Compound; Symmetry; Method; Conduction spin splitting coefficient α [eV Å]
rhombohedral Na2PtS3O12; R-3m, #166; ML-r2SCAN + spin-orbit coupling; 0.0000
rhombohedral Cs5Na3Br8; R-3m, #166; ML-r2SCAN + spin-orbit coupling; 0.0000
tetragonal LiAg4F5; I4/m, #87; ML-r2SCAN + spin-orbit coupling; 0.0000
orthorhombic Sb2TeSe2; Pnma, #62; ML-r2SCAN + spin-orbit coupling; 0.0000
triclinic C10H18As8O14Pa; P-1, #2; ML-r2SCAN + spin-orbit coupling; 0.0000
trigonal BaCu2SiSe4; P-3m1, #164; ML-r2SCAN + spin-orbit coupling; 0.0004
monoclinic Sr5SnSe6; C2/m, #12; ML-r2SCAN + spin-orbit coupling; 0.0000
monoclinic KLiSi2O5; P21, #4; ML-r2SCAN + spin-orbit coupling; 0.0569
GeF4; I41/amd; ML-r2SCAN + spin-orbit coupling; 0.0000
orthorhombic BaHgSiO4; Ama2, #40; ML-r2SCAN + spin-orbit coupling; 0.0706
trigonal AgVWO6; P-31c, #163; ML-r2SCAN + spin-orbit coupling; 0.0000
Ba2RhTeO6; R-3m; ML-r2SCAN + spin-orbit coupling; 0.0000
Zn3PBr2Cl; Pm; ML-r2SCAN + spin-orbit coupling; 0.0898
tetragonal BaZn2O4; I41/a, #88; ML-r2SCAN + spin-orbit coupling; 0.0000
orthorhombic SrZn(WO3)Cl2; Pnma, #62; ML-r2SCAN + spin-orbit coupling; 0.0000
AgAuAl2S4; I-4; ML-r2SCAN + spin-orbit coupling; 0.1003